AgLi5 (P-3), (01-11) face | ML-RPBE | work function Φ: 2.93 eV
ZrGaS2 (R3m) | ML-r²SCAN | formation energy per atom: -1.23 eV per atom
Pm-3m NiAl(111) on I-42d SiO2(110) | ML-r2SCAN+rVV10 (remark: this method failed a lab check) | work of interfacial separation: 1.91 J/m²
Ge42S4Sb5Se49 glass | ML-r2SCAN+D3 (remark: a learned potential made the glass) | estimated band gap excluding tail states: 1.52 eV